Values estimated by a neural network for materials that may not exist (not first-principles results):

K2CuMg3F12 (space group P21/m)
functional: ML-HSE
predicted E_gap: 1.6 eV

LaYO3/KTaO3 (substrate: BaSnO3(001))
functional: an ML model of a dielectric-dependent hybrid+SOC
remark: this method failed a lab check
valence band offset of LaYO3 with respect to KTaO3: -0.2 eV

RbAuI4O12 (space group C2)
functional: ML-r²SCAN
ε_s: 9

Nb69P31 metallic glass
functional: ML-r²SCAN
remark: a learned potential made the glass; the modulus is about 15% above a fully relaxed glass's
elastic modulus: 179 GPa

BaxSr1−xTiO3 (x = 0.5)/NaTaxSb1−xO3 (x = 0.5) (substrate: SrSnO3(001))
functional: an ML model of a dielectric-dependent hybrid+SOC
remark: this method failed a lab check
valence band offset of Ba0.5Sr0.5TiO3 with respect to NaTa0.5Sb0.5O3: 0.7 eV

orthorhombic BiVO4 (010) on LaNi2 (100)
functional: ML-r²SCAN+rVV10
remark: this method failed a lab check
interfacial work of separation: 2.3 J/m²

NaF (100) on Bi4Si3O12 (100)
functional: ML-r²SCAN+rVV10
remark: this method failed a lab check
interfacial work of separation: 0.4 J/m²

C14H12CuN8S2 (space group C2/c)
functional: ML-r²SCAN+rVV10
shear modulus: 6 GPa

Dy7Sc13Cu7Sb2Rh8 (space group R3m)
functional: ML-GGA-PBEsol
heat of formation: -0.6 eV/atom

Co3K2Se4 (space group Fmmm)
functional: ML-r²SCANh
predicted E_gap: 1.8 eV

amorphous 58.2PbO·20.1BaO·15.9TeO2·5.8Bi2O3
functional: ML-r²SCAN+rVV10
remark: a learned potential made the glass
ΔE_form: -1.5 eV/atom

P-4m2 Si3Ge(112) [diamond structure (110)] on I41/amd BaCu2O2(001)
functional: ML-r²SCAN+rVV10
remark: this method failed a lab check
interfacial work of separation: 1.6 J/m²

NH4MgPO4 (space group Pna21)
functional: ML-r²SCAN
optical permittivity ε_opt: 2.4

Pm-3m TmIn3(100) on Fm-3m LiH(100)
functional: ML-r²SCAN+rVV10 with HSE06 band edges
remark: this method failed a lab check; 4f levels left out
barrier height Φ_Bn: 0.8 eV

CuPt3La2 (space group Fmmm)
functional: ML-r²SCAN
plasma frequency ω_p: 3.2 eV

Cr2HfCa2SiO9 (space group P21/c)
functional: ML-r²SCAN+U
bulk modulus B: 190 GPa